Provenance: each value below was estimated by a machine-learned model emulating the named method, and none was calculated or measured. Some random noise has been added.

For the cobalt interstitial bound to a vacancy with four P on neighbouring lattice sites in diamond cubic Si (Fd-3m), surrogate HSE06 gives the attachment energy (one extra neutral interstitial joining a neutral cluster, positive if bound) as about 3.0 eV.
[surrogate r²SCAN] The relaxed separation work for the iridium(111)/zinc aluminate (001) interface after the addition of a sheet density of 9.2e14 sulfur atoms per cm² (remark: not checked against measurements) is about 0.1 J/m^2.
Turning to the amorphous scandium tantalate/silicon(001) heterointerface hosting a single platinum interstitial (remark: an idealized interface; a learned potential made the glass), the surrogate r²SCAN interface segregation energy (referenced to the dopant inside the semiconductor, negative if the best interface site attracts it) amounts to about -0.6 eV.
The surrogate r²SCAN functional places the interface segregation energy (lowest-energy interface site minus semiconductor bulk site) for the vanadium interstitial at the silicon(001) face beneath a layer of amorphous hafnium titanate (remark: an idealized interface; a learned potential made the glass) at -0.9 eV.
In the surrogate r2SCAN+rVV10 description of the interface between chromium(110) and vanadium nitride (110) containing oxygen at a dose of 4.2e14 cm^-2 (remark: this method has passed no lab check, and failed one on pairs that react), the relaxed work of separation (impurity left on the energetically preferred surface) is 2.85 J/m^2.
We consider the zinc-on-Si substitution at the interface of calcium on silicon(111) (remark: an idealized interface), for which the surrogate r²SCAN segregation energy per dopant atom is -1.19 eV.
This section concerns the CuPd(110)/bixbyite-type indium oxide (110) boundary decorated with a sheet density of 1.1e15 manganese atoms per cm² (remark: not checked against measurements), whose relaxed work of adhesion in surrogate r²SCAN is 2.8 J/m^2.
As for the titanium aluminide (101)/TaN-terminated ditantalum nitride (11-21) boundary decorated with nitrogen at an areal density of 13.7 nm^-2 (remark: this method has passed no lab check, and failed one on pairs that react), the work of separation (relaxed separated slabs minus the joined interface, per unit area, with the impurity on its preferred side) with surrogate r2SCAN+rVV10 comes out at about 3.03 J/m^2.
With surrogate HSE06, the pairing energy for neutral defects (> 0 is attractive) for C_N–Na_i in β-Si3N4 (P63/m) is 4.04 eV.
The surrogate HSE06 result for the binding energy (positive if they attract) (between neutral defects) of Li in an interstitial position adjacent to substitutional Bi in diamond cubic Si is 0.1 eV.
The trap binding energy (last interstitial only, all species neutral, positive if trapped) that surrogate HSE06 assigns to the dopant-decorated vacancy Mg2V in diamond cubic Si (Fd-3m) with a single cobalt interstitial attached is about 2.19 eV.
The surrogate HSE06 value of the binding energy (positive if they attract) (between neutral defects) for the Fe–Ga complex (Fe_Si–Ga_Si) in 4H-SiC is 0.8 eV.
